These calculated values have been blurred a little, so none is exact

Crystal  Symmetry  System  Theory  Remark  Result
ferroelectric orthorhombic HfO2  -  Hf-site Zr complexed with Hf-site Ta  approximate HSE06  -  E_bind (isolated defects minus complex) for Fermi level at the host's own trapped hole's level -0.05 eV
low quartz (SiO2)  -  O vacancy defect complexed with Si-site Al  approximate HSE06  -  (-/+) transition level above the valence band 4.33 eV
fluorite-type CaF2  Fm-3m  Cl_{i} diffusion, charge state +1  approximate r2SCAN  -  migration barrier for 3D diffusion 0.76 eV
ordered Hf0.5Zr0.5O2  Pc  Hf-site Sc complexed with Zr-site La, chemically ordered alloy  approximate HSE06  -  (2-/0) transition level below the conduction band 4.28 eV
diamond cubic Si  Fd-3m  Ga on Si's site next to interstitial Si  approximate HSE06  Ga_Si–Si_i(+1) has rearranged away from the named sites  E_bind (isolated defects minus complex) for EF = Ev + Eg/2 2.1 eV
hexagonal La2O3  -  La-site Si complexed with La-site Hf  approximate HSE06  the host may rearrange around Hf_La–Si_La(+4)  E_bind (isolated defects minus complex) for (Hf_{La}-Si_{La})^4+ from Hf_{La}^+ + Si_{La}^+ + 2 h⁺ 0.41 eV
4H-SiC  P63mc  migration of the Te_{Si}–v_{Si} pair, charge state +1, unpaired electrons: 1  approximate r2SCAN  -  migration barrier in the (0 0 1) plane 5.99 eV
wurtzite GaN  P63mc  Cd on Ga's site next to interstitial F  approximate HSE06  Cd_Ga–F_i can rearrange into a lower defect  (2-/-) double acceptor level above the valence band 1.61 eV
monoclinic ZrO2  -  O-site Cl complexed with Zr-site Ca  approximate HSE06  the host may rearrange around Ca_Zr–Cl_O(+3); Ca_Zr–Cl_O(+3) may not be converged; the host may rearrange around Ca_Zr(0); the host may rearrange around Cl_O(+3)  E_bind (isolated defects minus complex) for (Ca_{Zr}-Cl_{O})^3+ from Ca_{Zr}^0 + Cl_{O}^3+ 0.71 eV
hafnon (HfSiO4)  -  H in an interstitial position complexed with Si-site P  approximate HSE06  some electrons of P_Si–H_i(-4) may be the host's own; the host may rearrange around P_Si–H_i(-6); some electrons of P_Si–H_i(-6) may be the host's own; P_Si–H_i(-6) may not be converged  (6-/4-) transition level above the valence band 6.67 eV
β-Ga2O3  C2/m  Ga-site Zr complexed with Ga-site Ca  approximate HSE06  -  E_bind (isolated defects minus complex) for Fermi level at the host's own trapped hole's level 0.23 eV
zinc-blende Si0.5Ge0.5  -  silicon–germanium divacancy, chemically ordered alloy  approximate HSE06  v_Ge–v_Si(0) can rearrange into a lower defect; v_Ge–v_Si can rearrange into a lower defect  acceptor ionization energy (-/0) 0.72 eV
wurtzite AlN  -  N vacancy defect complexed with N-site S  approximate HSE06  -  acceptor ionization energy (-/0) 4.85 eV
wurtzite BeO  P63mc  F_{i} diffusion, charge state -1  approximate r2SCAN  -  migration barrier in the (0 0 1) plane 0.24 eV
θ-Al2O3  C2/m  Cl_{i} diffusion, charge state +1  approximate HSE06  -  migration barrier Em in the [0 1 0] direction 0.24 eV
zinc-blende GaAs  F-43m  Ag_{i} diffusion, charge state +1  approximate HSE06  -  migration barrier for 3D diffusion 0.12 eV
rutile GeO2  P42/mnm  Ge vacancy defect complexed with Ge-site Sb  approximate HSE06  the host may rearrange around Sb_Ge–v_Ge(+3); a lower state of Sb_Ge–v_Ge(+3) may be missing; the host may rearrange around Sb_Ge–v_Ge(+1)  (+/3+) transition level above the valence band 0.44 eV
InGaZnO4  P2/m  O-site N complexed with Zn-site Li, chemically ordered alloy  approximate HSE06  -  E_bind (isolated defects minus complex) for neutral defects 0.94 eV
Y2O3  Ia-3  Pt migration by the interstitial mechanism, bixbyite, charge 0  approximate HSE06  -  migration barrier for 3D diffusion 1.68 eV
β-Si3N4  P63/m  P on Si's site next to Si on N's site  approximate HSE06  P_Si–Si_N(-2) can rearrange into a lower defect; some electrons of P_Si–Si_N(-3) may be the host's own; P_Si–Si_N can rearrange into a lower defect  (3-/2-) triple acceptor level above the valence band 5.71 eV